Surrogate-model predictions

ML-predicted r2SCAN+rVV10 predicts that a Dy(0001)/Sb2Te(0001) stack has a work of separation of 1.9 J/m².
ML-predicted r2SCAN+rVV10 predicts that a Ti2C(100)/ScAs(100) stack has a work of separation of 1.8 J/m².
ML-predicted r2SCAN+rVV10 predicts that a ZrSi2(010)/GeSb2Te4(0001) stack (remark: this method failed a lab check: work of separation) has a work of separation of 1.6 J/m².
ML-predicted r2SCAN+rVV10 gives CoAl(110) on a Si2N2O(110) substrate (remark: this method failed its lab check) a work of separation of 1.9 J/m².
ML-predicted r2SCAN+rVV10 gives an Y2BiO2(101)/Fe(110) stack a work of separation of 1.7 J/m².
ML-predicted r2SCAN+rVV10 gives a Nb5B6(010)/Co2Si(100) stack a work of separation of 6 J/m².
ML-predicted r2SCAN+rVV10 predicts that P63mc BeO(10-10) on Pna21 CdP2(100) has a work of separation of 0.5 J/m².
ML-predicted r2SCAN+rVV10 predicts that P6/mmm HfB2(10-11) on C2/m In2Ge2O7(010) (remark: this method failed a lab check: work of separation) has a work of separation of 1.9 J/m².
ML-predicted r2SCAN+rVV10 predicts that a CdP2(110)/Sr3BiN(110) stack has a work of separation of 0.9 J/m².
ML-predicted r2SCAN+rVV10 gives Ga(010) on an YB-ended YB2(11−21) substrate (remark: this method has passed no lab check, and failed one on pairs that react) a work of separation of 2 J/m².
ML-predicted r2SCAN+rVV10 predicts that a NbTe4(111)/TaSi2(0001) stack has a work of separation of 1.7 J/m².
ML-predicted r2SCAN+rVV10 gives a TiGe2(010)/Ti2InN(0001) stack a work of separation of 3.7 J/m².
ML-predicted r2SCAN+rVV10 predicts that an AuZn(111)/Sr3P4(010) stack (remark: this method failed a lab check: work of separation) has a work of separation of 1.4 J/m².
ML-predicted r2SCAN+rVV10 predicts that Pnma NiGe(011) on Pmmn Cu3Sn(001) has a work of separation of 2.1 J/m².
ML-predicted r2SCAN+rVV10 gives a ZrPtGe(100)/LuS(100) stack a work of separation of 2.1 J/m².
ML-predicted r2SCAN+rVV10 gives a ZrN(100)/RbLaO2(0001) stack (remark: this method failed a lab check: work of separation) a work of separation of 0.3 J/m².
ML-predicted r2SCAN+rVV10 gives a ScS(100)/ZnGa2O4(100) stack (remark: this method failed a lab check: work of separation) a work of separation of 2.2 J/m².
ML-predicted r2SCAN+rVV10 predicts that an Ag2F(01-11)/YGa2(0001) stack has a work of separation of 3.3 J/m².
ML-predicted r2SCAN+rVV10 predicts that a PrCd(100)/BaZrO3(110) stack (remark: this method failed a lab check: work of separation) has a work of separation of 1.4 J/m².
ML-predicted r2SCAN+rVV10 gives Pbcn W2C(101) on Im-3m W(110) a work of separation of 5.2 J/m².
ML-predicted r2SCAN+rVV10 predicts that a Ca2PI(10-14)/B6P(10-11) stack has a work of separation of 1.4 J/m².
ML-predicted r2SCAN+rVV10 gives Pm-3m HfIr3(100) on Pm-3m TaIr3(111) a work of separation of 5.6 J/m².
ML-predicted r2SCAN+rVV10 predicts that a Ca(110)/ThN(111) stack has a work of separation of 1.8 J/m².
ML-predicted r2SCAN+rVV10 gives Pnma FeB(110) on P63/mmc Ta2GaC(0001) a work of separation of 4.4 J/m².
ML-predicted r2SCAN+rVV10 gives La(111) on a WO2(111) substrate (remark: this method has passed no lab check, and failed one on pairs that react) a work of separation of 2.2 J/m².
ML-predicted r2SCAN+rVV10 predicts that a Pt(110)/CoSn2(101) stack has a work of separation of 3.5 J/m².
ML-predicted r2SCAN+rVV10 gives a V6Si5(010)/ZrC(100) stack a work of separation of 3 J/m².
ML-predicted r2SCAN+rVV10 gives a ZrMo2(110)/MoO3(100) stack (remark: this method failed a lab check: work of separation) a work of separation of 3.8 J/m².
ML-predicted r2SCAN+rVV10 predicts that a TmIn3(110)/MoGe2(001) stack has a work of separation of 2.4 J/m².
ML-predicted r2SCAN+rVV10 gives Fd-3m NdPt2(110) on P-4m2 Si3Ge(112) [diamond structure (110)] (remark: this method failed a lab check: work of separation) a work of separation of 3.3 J/m².
ML-predicted r2SCAN+rVV10 predicts that a Pd2B(010)/Hf5Ge3(10-10) stack has a work of separation of 4.1 J/m².
ML-predicted r2SCAN+rVV10 predicts that Pnma Sr3GeO(100) on Fm-3m Rb2PtCl6(110) has a work of separation of 1.6 J/m².